Rough figures, taken from calculations and perturbed at random

With approximate HSE06, we obtain for the F_O-F_O pair in monoclinic ZrO2 a binding energy (positive if they attract) (F_O(+1) + F_O(+1) → F_O–F_O(+2)) of -0.21 eV. Calculations on O vacancy in monoclinic HfO2 with approximate HSE06 yield a +1/0 level relative to the VBM of 4.18 eV. Calculations on one Y atom in place of a host Zr atom next to Al on the Zr sublattice in HfZrO4 (Pc) (an ordered alloy) with approximate HSE06 yield a binding energy (positive if they attract) (between neutral defects) of 1.36 eV. Calculations on C in place of one Si atom next to a Mg_Si substitution in 4H-SiC with approximate HSE06 yield a complex binding energy with E_F at the conduction band's bottom of 0.41 eV. Calculations on Ge_Co–V_Co pair in Co (hcp) with approximate r2SCAN yield a migration energy (in all three dimensions) of 0.55 eV. Calculations on S_Se bound to a nearest-neighbour Se vacancy [0] in zinc-blende ZnSe with approximate r2SCAN yield a migration barrier (in all three dimensions) of 2.69 eV. With approximate HSE06, we obtain for a V_O vacancy next to a H_i interstitial in cubic Y2O3 (Ia-3) a reaction energy gain for v_O(-1) + H_i(-1) → v_O–H_i(-2) of -0.14 eV. Calculations on the first-neighbour pair formed by Al on the Si sublattice and substitutional C on the Si site in quartz (SiO2) (P3221) with approximate HSE06 yield a binding energy for Al_Si(-1) + C_Si(0) → Al_Si–C_Si(-1) of 0.8 eV. With approximate r2SCAN, we obtain for interstitial Hf carrying total charge +1 in Si (diamond-cubic, unpaired electrons: 3) (remark: If the spin changes on the way, to 1 unpaired electrons, the barrier in r2SCAN could be as low as 2.18 eV; If the spin changes on the way, to 1 unpaired electrons, the barrier in HSE06 could be as low as 2.21 eV) a migration barrier (in all three dimensions) of 2.81 eV. With approximate HSE06, we obtain for the As-on-N substitution with one Fe atom in place of a host Ga atom as its nearest neighbour in wurtzite GaN an energy of the +2/+1 transition above the valence band top of 0.35 eV. Calculations on N migration by the vacancy mechanism in Ge (Fd-3m) (diamond-cubic, on Ge's site, paired with a vacancy of Ge, charge -1) with approximate r2SCAN (remark: At the lowest form or the saddle a carrier is only weakly bound, and spreads over much of the supercell) yield a migration enthalpy (in all three dimensions) of 2.67 eV. With approximate HSE06, we obtain for Ga-site Ca with an adjacent Ga vacancy with charge -4 in Ga2O3 (C2/m) (β-phase) (remark: The guest and the vacancy have formal charges of one sign, so they may repel, and be kept together only by the definition; In r2SCAN a form with the empty site further from the guest, or the host further rearranged, lies up to 0.5 eV below the lowest compact form; The r2SCAN search in 90 sites also met a path whose top is at only about 1.8 eV) a migration barrier (along [0 1 0]) of 2.13 eV. Calculations on Sn_C–V_C pair with charge -2 in C (Fd-3m) (diamond-cubic) with approximate HSE06 (remark: r2SCAN's barrier changed by -0.90 eV from the smaller supercell to the larger, so it may not be converged in the cell's size) yield an energy barrier for diffusion (excluding formation) (in all three dimensions) of 10.07 eV. With approximate HSE06, we obtain for a complex of Al substituting for Ga and N at an O site in InGaZnO4 (P2/m) (an ordered alloy) a binding energy in the neutral charge state of 0.16 eV. Calculations on the Mg_Al-S_N complex in wurtzite AlN with approximate HSE06 yield a binding energy associated with Mg_Al(0) + S_N(+1) → Mg_Al–S_N(+1) of 0.72 eV. Calculations on a complex of F at an O site and the Mg vacancy in MgO (Fm-3m) with approximate HSE06 yield a binding energy (positive if they attract) (Fermi level at mid-gap) of 1.35 eV. With approximate HSE06, we obtain for substitutional B on the Si site as a nearest neighbour of Al on the Si sublattice in hafnon, HfSiO4 (remark: Al_Si–B_Si can rearrange into a lower defect) a binding energy (positive if they attract) (Al_Si(-1) + B_Si(+1) → Al_Si–B_Si(0)) of 0.73 eV. Calculations on the 0 state of diffusing Pd interstitials in ZrSiO4 (I41/amd) (zircon-type) with approximate r2SCAN yield a kinetic barrier to long-range diffusion (along [0 0 1]) of 0.08 eV. With approximate HSE06, we obtain for interstitial H next to interstitial H in β-Si3N4 a binding energy for H_i(-1) + H_i(-1) → H_i–H_i(-2) of -0.76 eV. Calculations on the Y_Al-V_Al pair in alpha-Al2O3 (R-3c) with approximate HSE06 (remark: Y_Al–v_Al can rearrange into a lower defect) yield a -1/-3 thermodynamic level (from VBM) of 1.55 eV. Calculations on diffusing Br interstitials, q = +1 in BN (hexagonal) with approximate r2SCAN yield a migration barrier (within the (0 0 1) plane) of 0.16 eV. With approximate HSE06, we obtain for the As_Ge-V_O pair in rutile GeO2 (P42/mnm) a binding energy (positive if they attract) (As_Ge(+1) + v_O(+2) → As_Ge–v_O(+3)) of -0.64 eV. With approximate HSE06, we obtain for a V_Sc vacancy beside Mg substituting for Sc in cubic Sc2O3 (Ia-3) (remark: Mg_Sc–v_Sc(+2) can rearrange into a lower defect; the host may rearrange around Mg_Sc–v_Sc(+2); the host may rearrange around Mg_Sc(+1); the host may rearrange around v_Sc(+2); a lower state of v_Sc(+2) may be missing) a pair binding energy for a Fermi level at the host's own trapped hole's level of 0.44 eV. With approximate HSE06, we obtain for the nearest-neighbour pair of O on the As sublattice and the In-on-Ga substitution in zinc-blende GaAs (F-43m) a binding energy when E_F lies at mid-gap of 0.49 eV. With approximate HSE06, we obtain for Mg on In's site next to O on P's site in zinc-blende InP a binding energy (positive if they attract) (Mg_In(-1) + O_P(+1) → Mg_In–O_P(0)) of 0.88 eV. Calculations on a complex of N on the S site and Se replacing a S atom in molybdenite (MoS2) (P63/mmc) with approximate HSE06 yield a pair binding energy at total charge 0 of -0.19 eV. Calculations on the Zn_Ga-V_Ga complex in cubic GaSb with approximate HSE06 yield a binding energy (positive if they attract) (Zn_Ga(-1) + v_Ga(-3) → Zn_Ga–v_Ga(-4)) of -1.1 eV. With approximate r2SCAN, we obtain for interstitially diffusing H with charge +1 in zinc-blende GaP a migration barrier (in all three dimensions) of 1.18 eV. With approximate HSE06, we obtain for Mn_i, q = +2 in wurtzite ZnO (unpaired electrons: 5) a rate-limiting migration barrier (in all three dimensions) of 0.76 eV. Calculations on vanadium migration by the interstitial mechanism in SnO (P4/nmm) (tetragonal, charge +3) with approximate HSE06 (remark: The search reached its limit of time before it had tried every likely hop, so a lower path is likelier than usual; r2SCAN's barrier changed by +0.93 eV from the smaller supercell to the larger, so it may not be converged in the cell's size; The lowest form's or the saddle's largest moves, in the smaller cell and then in HSE06, add up to over 0.8 Å, so HSE06's value is less sure) yield an E_mig within the (0 0 1) plane of 1.39 eV. Calculations on N occupying one O site and F substituting for O side by side in hexagonal La2O3 with approximate HSE06 (remark: F_O–N_O(+1) is lower with its parts further apart) yield a fixed-charge binding energy for F_O(+1) + N_O(0) → F_O–N_O(+1) of -0.19 eV. With approximate r2SCAN, we obtain for Ni substituting Ta and migrating via a Ta vacancy in Ta (Im-3m) (bcc) a migration barrier (in all three dimensions) of 1.62 eV.